Source of all values: a machine-learned model estimating the named method's output, not calculations or measurements. Some random noise has been added.

Density functional theory with surrogate r²SCAN+rVV10 puts the film-substrate work of separation (including relaxation, with the impurity remaining on the surface where it is more stable) for Li(110)/AlN(11-20) with fluorine impurities at 7.5e14 cm⁻² between film and substrate (remark: this method failed its lab check) at 2.0 J/m².
For the Au(001)/polar orthorhombic hafnia-type ZrO<sub>2</sub>(210) junction incorporating silicon impurities at 6.0e14 cm⁻² (remark: this method failed a lab check: a work of adhesion's change between two substrates), the surrogate r²SCAN+rVV10 interfacial work of separation is about 1.8 J/m².
In the surrogate HSE description of a vacancy decorated with one Mg and three Ga on adjacent substitutional sites in elemental silicon-I, the total binding energy (neutral cluster relative to all its separate neutral parts, positive if bound) is about 6.3 eV.
Using surrogate HSE, we find that the binding energy Eb for neutral defects (energy cost of separating the pair) for the N_O–Mn_i complex in baddeleyite (ZrO2) is about 3.9 eV.
The predicted bulk-to-interface transfer energy (dopant energy at the best interface site minus that in the semiconductor) for the gold interstitial at the boundary between Si(110) and a film of Pd (remark: an idealized interface), using surrogate r²SCAN, is about -3.54 eV.
For reference, the surrogate HSE binding energy (positive if they attract) (between neutral defects) for N_i-Ru_In in bixbyite In2O3 is about 1.9 eV.
If you need the dopant segregation energy (positive if the dopant prefers the semiconductor interior to every interface site) for the beryllium-on-Si substitution at the PdCu<sub>3</sub> (relaxed from COD 5910109)/Si(111) interface (remark: an idealized interface), surrogate r²SCAN gives -1.4 eV.
For reference, the surrogate r²SCAN relaxed work of adhesion for Cd(0001) in contact with LaOBr(001) across an interface containing 3.5 atoms/nm² of carbon (remark: not checked against measurements) is about 0.2 J/m².
Using surrogate r²SCAN+rVV10, we find that the interfacial work of separation (both surfaces relaxed, impurity retained by the one that binds it more strongly) for TiAl(101) bonded to CaO(001) with 10.2 atoms/nm² of boron in between (remark: this method failed a lab check: a work of adhesion's change between two substrates) is 1.23 J/m².
The table lists the surrogate r²SCAN interfacial dopant segregation energy for an extra oxygen atom between lattice sites in the interfacial region of PtSi/Ge(111) (remark: an idealized interface) as -0.7 eV.
Surrogate HSE | Se on O's site next to Ti on Be's site in wurtzite BeO (P63mc) | E_bind (positive means attraction) for neutral defects | 0.10 eV
Estimated relaxed work of adhesion for Ni(111) deposited over 5.1 chlorine atoms per square nanometre on Y<sub>2</sub>O<sub>3</sub>(110) (remark: not checked against measurements) (surrogate r²SCAN): 0.3 J/m².
The surrogate HSE prediction for the attachment energy (one extra neutral interstitial joining a neutral cluster, positive if bound) of an extra nitrogen atom between lattice sites attached to the vacancy-dopant cluster Bi4V in diamond-cubic Ge is 0.4 eV.
The surrogate HSE prediction for the trap binding energy (last interstitial only, all species neutral, positive if trapped) of a vacancy decorated with four C on adjacent substitutional sites in diamond-cubic Ge (Fd-3m) with one chromium atom in an interstitial position attached is 3.7 eV.
Modelling a layer of Rh(111) on a substrate of PtCoO<sub>2</sub>(01-12) with 8.7e14 boron atoms per square centimetre sandwiched between them (remark: this method has passed no lab check, and failed one on pairs that react) with surrogate r²SCAN+rVV10, one finds that the impurity-modified work of separation is 3.7 J/m².
Applied to a nearest-neighbor Fe(i)–Sb(Ga) pair in gallium nitride (GaN), surrogate HSE gives the binding energy (positive if they attract) (between neutral defects) as 0.26 eV.
The binding energy of the complex (positive = bound) for neutral pair from neutral constituents that surrogate HSE assigns to Ge on Ti's site next to interstitial Hf in rutile TiO2 (P42/mnm) is about 0.2 eV.
The interface segregation energy that surrogate r²SCAN assigns to one vanadium atom in an interstitial position at the Si(110) face beneath a layer of NiSi<sub>2</sub> (fluorite type) (remark: an idealized interface) is -2.4 eV.
